Machine-learning estimates, not calculations

Within ML-predicted r²SCAN+rVV10, cubic MgTe2 (110) covered by β-Mn-type Mo3Al2C (110) (remark: this method failed a lab check: work of separation) is found to have a W_sep of 2.38 J m⁻².